Properties predicted by machine learning for real and hypothetical materials.

Within ML-r2SCAN, Hf$_5$InSnSb$_2$ (R$\bar{3}$m) is found to have a room-temperature resistivity of 40.8 uOhm cm.
ScNi$_2$Rh (P4/mmm) was studied in ML-r2SCAN, where its room-temperature resistivity equals 12.5 uOhm cm.
Pd$_5$Ba$_7$ (I4mm) was studied in ML-r2SCAN, where its room-temperature resistivity equals 53 uOhm cm.
Within ML-r2SCAN, Sr4Rh (P-421m) is found to have a room-temperature resistivity of 35.0 uOhm cm.
ScAgSi (P$\bar{6}$2m) was studied in ML-r2SCAN, where its room-temperature resistivity equals 61 uOhm cm.
Y$_3$AuAl$_3$ (C2/m) was studied in ML-r2SCAN, where its room-temperature resistivity equals 74 uOhm cm.
Within ML-PBEsol + spin-orbit coupling, Hf$_2$TaOs (Fm$\bar{3}$m) is found to have a room-temperature resistivity of 21.6 uOhm cm.
Within ML-r2SCAN, Ni$_4$In$_3$Te$_5$ (R3) is found to have a room-temperature resistivity of 41.8 uOhm cm.
GdHg (Pm$\bar{3}$m) was studied in ML-r2SCAN, where its room-temperature resistivity equals 39.8 uOhm cm.
Hf5Zn4Al (P4/mmm) was studied in ML-PBEsol, where its room-temperature resistivity equals 40.5 uOhm cm.
Within ML-PBEsol, NaNiGa$_2$Al$_4$ (P4/mmm) is found to have a room-temperature resistivity of 9.5 uOhm cm.
Within ML-r2SCAN, BaCo$_9$Sc$_4$ (I4/mcm) is found to have a room-temperature resistivity of 66 uOhm cm.
Within ML-r2SCAN, Hf$_8$C$_3$N$_2$ (C2/m) is found to have a room-temperature resistivity of 41.1 uOhm cm.
Within ML-r2SCAN, Fe$_4$CoAl$_3$ (P4/mmm) is found to have a room-temperature resistivity of 25.2 uOhm cm.
Within ML-r2SCAN, TaW$_2$C$_2$N (Amm2) is found to have a room-temperature resistivity of 21.6 uOhm cm.
DyCa$_2$Rh$_3$ (I4/mmm) was studied in ML-r2SCAN, where its room-temperature resistivity equals 7.4 uOhm cm.
Zr$_4$Ti$_5$V$_6$C$_{13}$ (C2/m) was studied in ML-PBEsol + spin-orbit coupling, where its room-temperature resistivity equals 46.3 uOhm cm.
Yb$_4$Ru$_3$Al (P4/mmm) was studied in ML-r2SCAN, where its room-temperature resistivity equals 16.2 uOhm cm.
ScTe (P4/nmm) was studied in ML-r2SCAN, where its room-temperature resistivity equals 68 uOhm cm.
Within ML-r2SCAN, Li$_7$Er$_6$Mg$_6$Al$_{17}$Sn (P$\bar{1}$) is found to have a room-temperature resistivity of 33.8 uOhm cm.
Within ML-r2SCAN, Y$_2$Zr$_3$Ga$_3$As$_2$Ir$_2$ (Pmm2) is found to have a room-temperature resistivity of 74 uOhm cm.
ScNiAs (P6$_3$/mmc) was studied in ML-r2SCAN, where its room-temperature resistivity equals 35.2 uOhm cm.
ScUTe3 (Cmcm) was studied in ML-r2SCAN, where its room-temperature resistivity equals 106 uOhm cm.
Within ML-r2SCAN, InTiN$_2$ (P4/nmm) is found to have a room-temperature resistivity of 36.3 uOhm cm.
Within ML-r2SCAN, La$_3$Rh$_8$C$_6$ (Fmmm) is found to have a room-temperature resistivity of 76 uOhm cm.
CaAl$_3$InGa$_4$Sn$_3$ (I4/m) was studied in ML-PBEsol + spin-orbit coupling, where its room-temperature resistivity equals 29.7 uOhm cm.
Within ML-PBEsol, SbN$_2$Se$_2$ (C2/m) is found to have a room-temperature resistivity of 63 uOhm cm.
DyTaC$_2$ (R$\bar{3}$m) was studied in ML-PBEsol, where its room-temperature resistivity equals 27.1 uOhm cm.
Within ML-r2SCAN, LuH$_2$ (Fm$\bar{3}$m) is found to have a room-temperature resistivity of 13.4 uOhm cm.
Within ML-PBEsol, Cu$_7$Cd$_6$ (I$\bar{4}$3m) is found to have a room-temperature resistivity of 6.5 uOhm cm.
Y15CuPt28Rh3 (P1) was studied in ML-PBEsol, where its room-temperature resistivity equals 51 uOhm cm.
Within ML-PBEsol + spin-orbit coupling, MgZnSn (P6$_3$/mmc) is found to have a room-temperature resistivity of 27.6 uOhm cm.